Surrogate-model predictions

Within surrogate r2SCAN+rVV10, Pm-3m Mg3NF3(100) on F-43m YPtSb(100) is found to have a work of separation of 0.87 J/m².